- I-4 ZnAl2Se4(001) with a R-3m NaYS2(10-14) overlayer, coincidence cell 2: ML-r²SCAN+rVV10 with HSE06 band edges valence offset (film less substrate) -1.00 eV